Machine-learning estimates, not calculations

[ML-HSE06] silicon, Ag_Si substitution next to a Li atom at an interstitial site: complex binding energy for total charge -2 = 1.22 eV
[ML-estimated HSE06] zinc-blende GaAs (F-43m), I on As's site next to a vacancy of Ga: binding energy, neutral complex from neutral partners = 3.9 eV
[estimated HSE06] wurtzite AlN, Br on N's site next to Y on Al's site: pair binding energy for a Fermi level at the conduction band's bottom = 0.33 eV
[estimated HSE06] bulk hexagonal BN, C atom occupying a N site paired with Mo on the B site: binding energy with the Fermi level at mid-gap = 2.39 eV